Estimates, from a fitted model

# ML-estimated θ_D [K]; ML-estimated shear modulus [GPa]
Co1.17Fe0.83CrGa = 415 73
Gd2TbH9 = 407 49.5
Co2K3SbO6 (C2/m) = 361 34.0
Ta2V3.4Si0.6 = 371 91
RuHfS = 337 91
YB2SiPd2 = 388 69
NdSiAu = 261 44.5
Cs2Mn3PdO9 = 297 28.2